Machine-learning estimates for known or invented materials (not simulated directly).

* BaPt₂Si (Cmcm, No. 63): ML-r2SCAN meta-GGA shear elastic modulus 28.5 GPa
* a-SiO₂/(Te,Nd)Ox/a-HfO₂ (Te:Nd = 75:25 in the interlayer): ML-r2SCAN meta-GGA (remark: a learned potential made the glass; this method failed a lab check; the HfO2 is largely crystalline) shift in threshold voltage -0.715 V